Calculated results with some random noise added

polar orthorhombic HfO2, substitutional Ta on the Hf sublattice | approximate HSE06 (remark: some electrons of Ta_Hf(-4) may be the host's own; some electrons of Ta_Hf(-5) may be the host's own; Ta_Hf(-5) may not be converged) | transition level for -4/-5 relative to the VBM: 5.59 eV
α-Al2O3, single La atom replacing Al directly beside a single Zr atom replacing Al | approximate HSE06 | energy gain upon La_Al(+2) + Zr_Al(+1) → La_Al–Zr_Al(+3): -0.01 eV
3C-SiC in F-43m, nearest-neighbour configuration of C on the Si sublattice and the C-on-Si substitution | approximate HSE06 | binding energy (positive if they attract) (Fermi level at the valence band's top): 0.54 eV
HfZrO4 in Pc, Al in place of one Hf atom next to a V_O vacancy, an ordered alloy | approximate HSE06 | binding energy of the pair in charge state +1: 1.24 eV
wurtzite AlN, vacancy on the Al site paired with a V_N vacancy | approximate HSE06 (remark: v_Al can rearrange into a lower defect) | binding energy of the pair in charge state +3: 2.35 eV
InGaZnO4 in P2/m, interstitial O atom and Mg on the Zn sublattice side by side, an ordered alloy | approximate HSE06 | thermodynamic +1/0 level above the valence band: 1.18 eV
monoclinic ZrO2, single Al atom replacing Zr with a single Al atom replacing Zr as its nearest neighbour | approximate HSE06 (remark: the host may rearrange around Al_Zr–Al_Zr(+1); a lower state of Al_Zr–Al_Zr(+1) may be missing) | +1/0 thermodynamic level below the CBM: 3.88 eV
silicon, substitutional S on the Si site directly beside Sn occupying one Si site | approximate HSE06 | ε(+1/0) measured down from the conduction band edge: 1.11 eV
bixbyite Sc2O3, Si substituting for Sc next to substitutional N on the O site | approximate HSE06 (remark: N_O–Si_Sc(+6) may not be converged; the host may rearrange around N_O–Si_Sc(+6)) | binding energy (positive if they attract) (N_O(+4) + Si_Sc(+1) + h⁺ → N_O–Si_Sc(+6)): 1.12 eV
wurtzite GaN, interstitial Au atoms in charge state +1 | approximate HSE06 | migration barrier (within the (0 0 1) plane): 1.01 eV
Y2O3, +3 state of Al interstitial, bixbyite | approximate r2SCAN | hopping barrier for long-range diffusion (in all three dimensions): 2.21 eV
alpha-quartz SiO2, potassium atom at an interstitial site beside magnesium at a silicon site | approximate HSE06 | reaction energy gain for Mg_Si(-2) + K_i(+1) → Mg_Si–K_i(-1): 2.21 eV